a-Si0.41Y0.41Ta0.18O1.3N0.39 by an ML model of a learned potential → volumetric mass density 4.92 g/cm^3
RbTi3TaO9 (P-6c2, hexagonal) by ML-r²SCAN → hole effective mass mp* 4.6 m₀
Ti3Cr3Si5(100) slab (C2/m, monoclinic) by ML-r²SCAN → Ead of H using r²SCAN -0.83 eV
interface between Sb and N-terminated diamond(100) by ML-r²SCAN → energy per unit interface area 3.59 J m-2
Ge2SeS3(104) slab (P42/nmc, tetragonal), from the bulk band edges by ML-HSE06 → ionization energy 6.36 eV
Mg2Cd2Te3S (P-4m2), (114) surface by ML-r²SCAN+rVV10 → ionization energy 5.85 eV
CdMgSe2 (Pna21, orthorhombic), Se_i, under the most favorable growth conditions for the defect by ML-r²SCAN+rVV10 with HSE06 band edges (remark: further charges may be stable) → E_form (EF at midgap) 1.47 eV
K2Mg3TlF9 (I-42m, tetragonal) by ML-HSE06 → optical dielectric constant 2.33
a-Ta2O5-ZrO2-La2O3 (molar ratio 36.3:51.9:11.9) by ML-r²SCAN+rVV10 (remark: a learned potential made the glass) → modulus of elasticity 104 GPa
a-As29Si24S24Ga23 by ML-HSE06 (remark: a learned potential made the glass) → estimated energy gap excluding band tails 2.15 eV
Fr5Na3AgBi3 (R-3m, rhombohedral) by ML-r²SCAN+rVV10 → K0 13.8 GPa
Eu3Cu2Zn2P4(0001) slab (P-3m1, trigonal) by ML-r²SCAN → E_vac − EF 3.70 eV
Rb2CrSe3(20-1) slab (C2/m, monoclinic) by ML-r²SCAN+rVV10 → surface energy γ 0.24 J m-2
Ca2N2Se (C2/c) by ML-r²SCAN → hole effective mass mp* 2.19 m₀
HfS2(0001)/CuInS2(110) stack by ML-r²SCAN+rVV10 with HSE06 band edges → valence band step from CuInS2 to HfS2 -0.99 eV
a-SiO2-B2O3-CaO-Al2O3 (molar ratio 53.1:13.6:23.5:9.9) by ML-r²SCAN+rVV10 (remark: a learned potential made the glass) → formation energy -3.00 eV per atom
Pb3O2 (R-3m, rhombohedral), neutral V_O, oxygen-rich environment by ML-r²SCAN+rVV10 → defect formation enthalpy ΔHf 2.83 eV
Hf2Co3Cu4 (Fmmm) by ML-r²SCAN → ħω_p 3.48 eV
Ni2B(101)/tetragonal HfO2(100) stack by ML-r²SCAN+rVV10 with HSE06 band edges (remark: this method failed a lab check) → barrier height ΦBn 2.70 eV
RbAgPt3Se4 (P6/mmm) by ML-G0W0 with spin-orbit coupling → estimated band gap 1.34 eV
a-Al2O3-Sc2O3 (molar ratio 62:38) by ML-r²SCAN (remark: a learned potential made the glass) → low-frequency dielectric constant 12.6
GeSiBi (R-3m) by ML-r²SCAN+D4 → rigidity modulus 25.1 GPa
TiBe2C2 (P-3m1, trigonal) by ML-r²SCAN → electrical resistivity at 300 K 17.5 μΩ cm
amorphous Sb37C43Sn20 at 2.179 g/cm³ by ML-r²SCAN+rVV10 (remark: a learned potential made the glass) → modulus of elasticity 63 GPa